Surrogate-model predictions for possibly hypothetical materials (not calculations).

[ML-r2SCAN with HSE06's shift] amorphous Se59Te41 (remark: a learned potential made the glass; this method failed a lab check): predicted Tauc gap = 0.76 eV
[ML-r2SCAN with HSE06's shift] melt-quenched amorphous Hf28.8Y5.5O65.8 (remark: a learned potential made the glass; this method failed a lab check): predicted Tauc gap = 5.48 eV